Estimated by a model fitted to DFT

wurtzite AlN, vacancy-vacancy pair (V(N)–V(N))
functional: ML-predicted HSE06
remark: shallow levels aren't counted
(+4/+3) CTL above the VBM: 0.56 eV